# Output of a DFT surrogate for materials that may not exist (not first-principles results)

When tetragonal CuKBr$_{4}$ in P-42c is calculated with ML-r²SCAN+rVV10, the hole effective mass is 2.12 m₀.
When rhombohedral Hf$_{3}$CO$_{4}$ in R-3m is calculated with ML-DFT (r2SCAN), the hole effective mass is 0.93 m₀.
When KCaF3 in Pnma is calculated with ML-DFT (r2SCAN), the hole effective mass is 14.9 m₀.
We ran ML-r²SCAN+rVV10 on monoclinic RbPbZnBr$_{5}$ in C2/c and found that its hole effective mass is 1.06 m₀.
We ran ML-DFT (r2SCAN) on Cs4K2Be6Ge9O27 in P21 and found that its hole effective mass is 19.1 m₀.
We ran ML-r²SCAN+rVV10 on tetragonal Zn$_{4}$TeSe$_{2}$S in I-42m and found that its hole effective mass is 0.61 m₀.
We ran ML-DFT (r2SCAN) on monoclinic K$_{3}$PaSn$_{2}$S$_{6}$ in C2/m and found that its hole effective mass is 0.95 m₀.
We ran ML-r²SCAN+rVV10 on monoclinic Sb$_{4}$Te$_{3}$O$_{3}$ in Cm and found that its hole effective mass is 0.34 m₀.
When orthorhombic Gd$_{3}$Ag$_{3}$TeS$_{8}$ in P222 is calculated with ML-DFT (r2SCAN), the hole effective mass is 0.72 m₀.
When K2WBr2F4 in C2/m is calculated with ML-r²SCAN+U, the hole effective mass is 12.6 m₀.
We ran ML-DFT (r2SCAN) on Ag2GeF7 in C2/c and found that its hole effective mass is 7.7 m₀.
We ran ML-r²SCAN+rVV10 on Rb3AuCl2 in Pc and found that its hole effective mass is 2.27 m₀.